Estimates, from a fitted model

# ML-estimated band gap [eV]; ML-estimated Debye temperature θ_D [K]
AsEuMn2P | 0.64 281
InSb0.96As0.04Se3 | 1.24 175
CsMnS3Tb | 2.36 212
Cu2HC2S2N2Cl | 3.36 240
GaBi0.01As0.99 | 1.29 338
SrCu0.05Ag0.95SbS4 | 1.86 216
NaH3Br3Cl | 6.22 161
CaO12Sr3Ti4 | 3.28 555
BiCsO3 | 2.29 197
Cu0.91Zn2.09InS4 | 2.11 305
ZrS1.59O0.41 | 2.25 320
Rb0.94Na0.06SbSe2 | 1.53 146
Al6Na4O19Si4 | 7.29 655
K2BiCl6 | 2.70 159
SnTe4Zn2 | 1.06 194
CsAs(SCl4)2 | 2.87 149
Os0.52Rh0.48P2 | 0.82 526
Cd0.84Al0.16O | 2.62 359
Bi4Cd3S9 | 1.30 201
K2Bi7.96Pb0.04Se13 | 0.52 161
Cd0.06Eu0.94Ga2Te4 | 1.23 170
Ba9Hf3Se19Zr2 | 1.08 216
BO8ScV2 | 3.23 498
LaWO3 (R3c) | 0.62 373